# Learned estimates of DFT results

| Crystal | Theory | Remark | Density [g/cm³] |
|---|---|---|---|
| Ta0.47Si0.31Y0.22O1.176N0.633 glass | ML-r2SCAN+rVV10 | a learned potential made the glass | 6.49 |